Surrogate-model predictions

When orthorhombic Sr2Ta2O7(010) grown on tetragonal Bi2O2Se(103) is calculated with surrogate r2SCAN+rVV10, the work of separation is 0.63 J m⁻².

When P-31m Ta2N(0001) on P63/mmc K3Sb(0001) is calculated with surrogate r2SCAN+rVV10 (remark: this method failed a lab check: work of separation), the work of separation is 1.1 J m⁻².

We ran surrogate r2SCAN+rVV10 on cubic Rb2O(111) grown on cubic ZnSe(111)B and found that its work of separation is 1.23 J m⁻².

We ran surrogate r2SCAN+rVV10 on tetragonal TaTe4(100) grown on monoclinic Cu2GeSe3(010) (remark: this method failed a lab check: work of separation) and found that its work of separation is 0.34 J m⁻².

When α-Ga(111) grown on cubic MgPd(100) is calculated with surrogate r2SCAN+rVV10, the work of separation is 3.01 J m⁻².

We ran surrogate r2SCAN+rVV10 on fcc Pd(111) grown on orthorhombic MoP2(010) and found that its work of separation is 3.09 J m⁻².

When R-3m Bi(0001) on I-42d CaGeN2(001) is calculated with surrogate r2SCAN+rVV10 (remark: this method failed a lab check: work of separation), the work of separation is 0.63 J m⁻².

We ran surrogate r2SCAN+rVV10 on cubic YB12(110) grown on L12 VIr3(110) and found that its work of separation is 4.5 J m⁻².

When orthorhombic NiSi(111) grown on CsCl-type PrHg(100) is calculated with surrogate r2SCAN+rVV10, the work of separation is 3.19 J m⁻².

When cubic HfRu(100) grown on SiO2(001) [P4_12_12] is calculated with surrogate r2SCAN+rVV10 (remark: this method failed a lab check: work of separation), the work of separation is 2.98 J m⁻².

We ran surrogate r2SCAN+rVV10 on tetragonal Hf2Si(211) grown on trirutile MgTa2O6(100) (remark: this method failed a lab check: work of separation) and found that its work of separation is 1.93 J m⁻².

We ran surrogate r2SCAN+rVV10 on rhombohedral SmSI(0001) grown on orthorhombic ZnSb(010) and found that its work of separation is 0.2 J m⁻².